Compound; Symmetry; Case; Functional; Remark; Result
HfP₂Se₆; P1, triclinic; -; ML-r²SCAN+rVV10; -; G-modulus 13.4 GPa
Ag(100)–WSSe monolayer (Se side down) interface; -; -; ML-r²SCAN+rVV10; -; work per unit area to rigidly separate the interface 0.66 J/m2
Mg3Te2S; Cmmm; -; ML-r²SCAN+rVV10; without LO-TO splitting; highest optical phonon frequency at Γ 303 cm^-1
V₂PtBaO₈; P-3m1, trigonal; (01-12) slab, from the bulk band edges; ML-r²SCAN; -; ionization energy 7.15 eV
Ni₁₇Ti₆Ge₇; I4mm, tetragonal; -; ML-HSE; -; estimated energy band gap 0.00 eV
P63/mmc Ti2AlN(10-10) on Pnma Sn2S3(001); -; -; ML-r²SCAN+rVV10 with HSE06 band edges; this method failed a lab check; Schottky barrier to the conduction band 0.48 eV
Sn₈Ca₂Cu₉; P-3m1, trigonal; -; ML-r²SCAN; -; K0 79 GPa
non-crystalline Si₂₈.₂Y₉.₉O₄₃.₃N₁₈.₆; -; -; ML-r²SCAN; a learned potential made the glass; estimated electronic gap counting tail states 3.66 eV